Estimates for ideal, clean interfaces

Task: estimate the estimated r2SCAN+rVV10 result for rhenium(0001) (P6<sub>3</sub>/mmc) on top of Hf<sub>2</sub>Ge(112) (I4/mcm).
Answer: W<sub>sep</sub> 4.08 J/m²

Task: estimate the estimated r2SCAN+rVV10 result for YNi<sub>2</sub>(111) (Fd-3m) on top of gold(I) iodide (001) (P4<sub>2</sub>/ncm) (remark: this method failed a lab check: work of separation).
Answer: W<sub>sep</sub> 1.97 J/m²